Properties predicted by machine learning

ScIn4N5 [Cmc21], In interstitial (In_i); ML-r2SCAN with HSE06 band edges (remark: further charges may be stable); (+/0) level relative to the valence band maximum 1.52 eV
amorphous Si59P28Al13 oxide; ML-r2SCAN with HSE06's shift (remark: a learned potential made the glass; this method failed a lab check); predicted Tauc bandgap Eg 7.57 eV
NaTcBr5 (20-1) surface [C2/c], from the bulk band edges; ML-r2SCAN+rVV10; ionization potential 6.73 eV
ThNbC2 (112) surface [P-4m2]; ML-r2SCAN; workfunction 2.82 eV
FeGe2O3 [Pnma]; ML-HSE06+D3; predicted VBM–CBM gap 2.05 eV
Y6PdAl2 (100) surface [P42/mnm]; ML-r2SCAN; workfunction 3.11 eV
Y7AlC4N12 (001) surface [Immm]; ML-r2SCAN; workfunction 3.03 eV
In0.625Al0.375As0.5Sb0.5/In0.3125Al0.6875As0.1875P0.8125 heterojunction (substrate: GaSb(001)); ML-HSE06 with spin–orbit coupling (remark: this method failed a lab check); CBO (In0.3125Al0.6875As0.1875P0.8125 relative to In0.625Al0.375As0.5Sb0.5) -0.04 eV
HgZnSeS [I212121]; ML-GW (G0W0@r2SCAN); predicted VBM–CBM gap 1.28 eV
tetragonal NbTe4(100) on a cubic ZrOS(110) substrate; ML-r2SCAN+rVV10 (remark: this method failed a lab check); W_sep 0.42 J/m^2
Ni2O(OH)2 [R-3m]; ML-HSE06+D3; predicted VBM–CBM gap 4.54 eV
a-Si32.3Ca9.1O28.1N30.4; ML-r2SCAN+rVV10 (remark: a learned potential made the glass); formation energy E_f -2.05 eV atom⁻¹